Estimates from a network trained on simulations (not simulated directly).

According to ML-r2SCAN+SOC, C10H7Br2NO2 [P-1] has a CB spin splitting of 0 meV.
According to ML-r2SCAN+SOC, LiMg2ScTe4 [P2/m] has a CB spin splitting of 0 meV.
According to ML-r2SCAN+SOC, HfH2S [R3m] has a CB spin splitting of 106 meV.
According to ML-r2SCAN+SOC, Na2SrAg2Sb2 [R-3m] has a CB spin splitting of 0 meV.